Rough figures, taken from calculations and perturbed at random

Calculations on the C_O-Ta_Hf pair in HfZrO4 [Pc] (an ordered alloy) with approximate HSE06 (remark: some electrons of C_O–Ta_Hf(-5) may be the host's own) yield a thermodynamic charge transition level (-3/-5) from the valence band of 6.09 eV. Calculations on the Al_Si-C_i pair in 4H-SiC with approximate HSE06 yield an energy released by the reaction Al_Si(-1) + C_i(-1) → Al_Si–C_i(-2) of 0.05 eV. Calculations on an extra N atom between lattice sites and interstitial N side by side in monoclinic HfO2 with approximate HSE06 (remark: N_i can rearrange into a lower defect) yield a binding energy in the neutral charge state of 3.58 eV. With approximate HSE06, we obtain for a B_Ga substitution next to Sc on the Ga site in wurtzite GaN a reaction energy gain for B_Ga(+1) + Sc_Ga(0) → B_Ga–Sc_Ga(+1) of 0.4 eV. Calculations on one P atom in place of a host Si atom next to one C atom in place of a host O atom in alpha-quartz SiO2 [P3221] with approximate HSE06 (remark: the host may rearrange around C_O–P_Si(+3); C_O–P_Si(+3) may not be converged) yield a transition level above valence band (+3/+1) of 0.85 eV. Calculations on a complex of a Be_Al substitution and Ge at an Al site in w-AlN with approximate HSE06 yield a binding energy in the neutral charge state of 4.97 eV. With approximate HSE06, we obtain for one Zr atom in place of a host Al atom and the Hf-on-Al substitution on neighbouring sites in α-Al2O3 a E(+2/+1) − E_VBM of 5.02 eV. Calculations on the nearest-neighbour configuration of Be at a site normally held by Ga and a vacant O site in monoclinic Ga2O3 with approximate HSE06 yield a charge transition level (+1/-1) below the conduction band minimum of 0.51 eV. With approximate HSE06, we obtain for Sn at a site normally held by C adjacent to one P atom in place of a host C atom in cubic diamond (C) (remark: P_C–Sn_C(-1) may not be converged) a pair binding energy at total charge -1 of -1.06 eV. With approximate HSE06, we obtain for a complex of substitutional aluminum on the yttrium sublattice and the oxygen vacancy in cubic Y2O3 [Ia-3] an energy of the -1/-2 transition above the valence band top of 5.13 eV. Calculations on the -2 state of interstitial C atoms in hexagonal La2O3 with approximate r2SCAN yield a migration barrier (within the (0 0 1) plane) of 1.64 eV. With approximate HSE06, we obtain for the oxygen vacancy beside a Fe_Ti substitution in tetragonal SrTiO3 (remark: sensitive to the host's soft mode; the perfect host can distort, which the reference lacks) a complex binding energy, Fe_Ti(-1) + v_O(+2) → Fe_Ti–v_O(+1) of 0.11 eV. Calculations on a single O atom replacing F in the first coordination shell of a single O atom replacing F in cubic CaF2 with approximate HSE06 (remark: the host may rearrange around O_F(+1)) yield a fixed-charge binding energy (q = +1) of 3.8 eV. With approximate HSE06, we obtain for Ge at a Zr site next to Nb at a Zr site in monoclinic ZrO2 a binding energy (attraction positive) for Ge_Zr(-2) + Nb_Zr(+1) → Ge_Zr–Nb_Zr(-1) of 0.83 eV. Calculations on the Si_B-Si_B complex in cubic BN with approximate HSE06 yield a complex binding energy, Si_B(0) + Si_B(+1) → Si_B–Si_B(+1) of 0.85 eV. Calculations on the first-neighbour pair formed by substitutional Mg on the Ga site and substitutional N on the P site in zinc-blende GaP [F-43m] with approximate HSE06 yield a binding energy (positive if they attract) (Fermi level at the conduction band's bottom) of 0.82 eV. Calculations on La_Sc bound to a nearest-neighbour Sc vacancy in the -3 charge state in bixbyite Sc2O3 with approximate HSE06 yield a migration barrier (in all three dimensions) of 3.35 eV. With approximate HSE06, we obtain for the V_Si defect as a nearest neighbour of one F atom in place of a host O atom in hafnon, HfSiO4 (remark: the host may rearrange around F_O–v_Si(+2); a lower state of F_O–v_Si(+2) may be missing; F_O–v_Si can rearrange into a lower defect; v_Si(+1) can rearrange into a lower defect; the host may rearrange around v_Si(+1); v_Si can rearrange into a lower defect) a binding energy (positive if they attract) (F_O(+1) + v_Si(+1) → F_O–v_Si(+2)) of 3.74 eV. With approximate HSE06, we obtain for one F atom in an interstitial position and Se on the Si sublattice side by side in silicon a binding energy (positive if they attract) (Se_Si(0) + F_i(+1) → Se_Si–F_i(+1)) of 1.59 eV. With approximate HSE06, we obtain for B on Mg's site next to N on O's site in MgO [Fm-3m] (remark: B_Mg–N_O(+4) has rearranged away from the named sites; B_Mg–N_O(+4) may not be converged) a distance of the +4/0 level below the conduction band of 4.6 eV. Calculations on a vacancy left by a missing O atom and a single F atom replacing O on neighbouring sites in rutile GeO2 [P42/mnm] with approximate HSE06 yield a binding energy for E_F pinned at the valence band's top of 0.08 eV.